# Estimates from a network trained on simulations for known or invented materials

formula  space group  system  theory  result
Ca5SnO8  P2/m  -  ML-HSE06  estimated energy band gap 4.10 eV
KNaGeO3  Pna2_1, #33  K vacancy hopping, ion charge: 2, path: the easiest  ML-HSE06 on a learned potential's paths  diffusion barrier 0.51 eV
RbMnZnAs2  I-4m2  -  ML-r2SCAN  free-carrier plasma frequency 2.70 eV
Rb2TiBr4F2  I4/mmm  (110) surface  an ML model of the study of adsorption in HSE06 (starting from r2SCAN+rVV10's structures)  energy of adsorption of CO from the Heyd–Scuseria–Ernzerhof (HSE06) functional -0.04 eV